Formula & Space group & System & Method & Remark & Result \\
\hline
Cu(111)/LaGaO₃(010) & - & - & ML-r2SCAN+rVV10 with HSE06 band edges & - & electron barrier 2.94 eV \\
PdIrCu₂In₂Sc & Pnma & - & ML-GGA-PBEsol & - & resistivity at 300 K 21.9 μΩ cm \\
Mo2O4(P2O7) & Pnma & interstitial B, in the growth that favours it most & ML-r2SCAN with HSE06 band edges & further charges may be stable & formation energy with Fermi level in mid gap 1.08 eV \\
Ga₃Pt electrode on amorphous ZrO₂ & - & - & ML-r²SCAN & a learned potential made the glass; this method failed a lab check & effective work function 3.92 eV \\
VTa₂Y₃S₅ & I4/m & - & ML-HSE & - & predicted band gap 0.00 eV \\
Ba₃P₃O₁₀Br & P1̄ & - & ML-r²SCAN & - & shear modulus 22.9 GPa \\
CrP2 on ZnO(10-10) & - & - & ML-r²SCAN & - & interface energy 1.44 J/m² \\
glassy Si–Al–Y–Ti–O–N (19.6 at.% Si, 13.6 at.% Al, 5.2 at.% Y, 1.6 at.% Ti, 38.4 at.% O and 21.6 at.% N) & - & - & ML-HSE & a learned potential made the glass & predicted gap with tail states 3.77 eV \\